Formula	Symmetry	Functional	Interband ε2 (5 eV)
Hf5ZnSb3	No. 193	ML-DFT (r2SCAN)	12.0
Sc4GePSe2	No. 10	ML-r²SCAN+rVV10	8.32